# Learned estimates of DFT results for real and hypothetical materials

crystal	space group	theory	daylight through a 10 nm film [%]
Zn12IrPd4Rh	P42/mnm	ML-r²SCAN	30.5
La2Cu4BiP3 (lanthanum copper bismuth phosphide)	P-4m2, #115	ML-r²SCAN	23.2
Cr-Ru compound Cr3Ru	P-1, #2	ML-r²SCAN	12.0
Ga-Mo-W compound Ga6Mo5W10	C2/c, #15	ML-r²SCAN	15.7